Estimates, from a fitted model

For each compound: ML-estimated band gap energy [eV]; ML-estimated bulk modulus [GPa]; ML-estimated formation enthalpy [eV/atom]
Ni0.98Nb0.02O, 3.74 189 -1.28
Ag3 Cl1 S1, 1.23 47.8 -0.29
Li3Ca2CdAs3, 1.44 48.5 -0.97
Cr1 Dy1 S6 W1, 0.99 60 -1.13
ZnTe0.96S0.04, 2.22 52 -0.62
TbFe0.6Mn0.4AsO, 0.32 91 -2.00
Ga$_{0.49}$Sb$_{1.51}$Te$_{0.15}$, 0.57 41.6 -0.16
RbZnPS4, 3.57 20.0 -0.92
Pr2Hf2Se2O5 (I4/mmm), 2.56 117 -3.35
ZnAg2GeSe4, 1.61 51 -0.39
Bi2 Cl8 Cu3 S2, 1.69 31.3 -0.76
Ba$_{0.97}$Cd$_{0.03}$Ag$_{2}$GeSe$_{4}$, 1.54 38.7 -0.80
Cs2Cd0.02Hg0.98Se2, 2.88 14.8 -1.02
Ca1 K1 N1, 1.49 47.8 -0.49
La$_{0.4}$Ce$_{3.6}$Zr$_{3}$Te$_{12}$, 0.36 47.7 -1.38
KNb3(BiTe3)4, 0.24 35.3 -0.40
In1 Sr2 Te5 Tm1, 1.39 33.3 -1.39
K1 P1 Sr1, 1.33 30.8 -0.90
Al6 Cl1 K3 O10, 6.43 72 -3.11
Si0.8Sn0.2Se2, 2.10 18.2 -0.52
Sr$_{0.5}$Ba$_{0.5}$LaGa$_{2}$O$_{5.91}$, 4.31 145 -2.93
YMn4Co3O12, 1.17 197 -2.03
GaN$_{0.8}$As$_{0.2}$, 1.93 155 -0.53
BaInBO3F2, 4.75 67 -2.96